Task: estimate the ML-r2SCAN result for a neutral In vacancy (VIn) in Zr5Rh2Pt3In3Sb2 (C2) (In-rich).
Answer: ΔE_f 3.15 eV

Task: estimate the ML-r2SCAN result for a-Al2O3 with a Zn3Al overlayer (remark: a learned potential made the glass; this method failed a lab check).
Answer: effective work function (EWF) 3.74 eV

Task: estimate the ML-r2SCAN+rVV10 result for amorphous Sn38Sb27W18Ga17 oxide (remark: a learned potential made the glass).
Answer: Young's modulus 92 GPa

Q: What does ML-r2SCAN+rVV10 give for KCu2S3 (Cmcm)?
A: The incompressibility is 34.6 GPa.

Task: estimate the ML-r2SCAN+rVV10 result for Be6Zn9Cd3P28 (C2).
Answer: estimated E_g 1.36 eV

Task: estimate the ML-r2SCAN+rVV10 with HSE06 band edges result for α-Cr2O3(0001) with a tetragonal BaS3(001) overlayer.
Answer: valence band step from Cr2O3 to BaS3 0.57 eV

Q: What does ML-r2SCAN give for amorphous SiO2/HfO2 with an oxide layer of 75% Gd and 25% Sn (remark: a learned potential made the glass; this method failed a lab check; the HfO2 is largely crystalline)?
A: The threshold-voltage change (ΔV_TH) is -0.359 V.

Task: estimate the ML model of a learned potential result for amorphous SiAlYON (16.3 at.% Si, 14.8 at.% Al, 6.8 at.% Y, 56.5 at.% O and 5.6 at.% N).
Answer: ρ 3.13 g/cm^3

Task: estimate the ML-r2SCAN result for the (12-1) face of BaNaSiO5 (P2_1/c) (from the bulk band edges).
Answer: IP 5.71 eV

Task: estimate the ML-r2SCAN+rVV10 result for ScSnO3 (R-3).
Answer: incompressibility 107 GPa

Task: estimate the ML-r2SCAN+D3 result for amorphous Ge30As23Se47 (remark: a learned potential made the glass).
Answer: E_form -0.08 eV/atom

Q: What does ML-r2SCAN give for Hg3Bi4 (R-3m)?
A: The formation energy is 0.08 eV/atom.